These calculated values have been blurred a little, so none is exact

With approximate hybrid DFT (HSE06), we obtain for C on O's site in alpha-Al2O3 (R-3c) (remark: C_O(+4) may not be converged) a transition level ε(4+/3+) measured from the VBM of 1.57 eV.